Estimates, from a fitted model

# ML-estimated volume per atom [Å³]; ML-estimated bulk modulus B [GPa]; ML-estimated formation enthalpy [eV/atom]; ML-estimated Debye temperature [K]
Ba₂FeO₆Rh | 13.2, 131, -2.08, 370
C₆CoCuN₆Na₂ | 16.0, 33.1, 0.03, 280
Tl2SeS2 | 26, 25.0, -0.25, 140
GeKSe₂ (P1̄, No. 2) | 30, 18.7, -0.83, 170
HMgNa₃O₈Sb₂ | 11.2, 87, -1.95, 470
Lu2Zn5Pb3O11 | 14.1, 98, -2.05, 300
As₂Br₃CuHg₃ | 27, 29.7, -0.37, 140
Ge₆Sc₄Zn₅ | 17.4, 89, -0.55, 370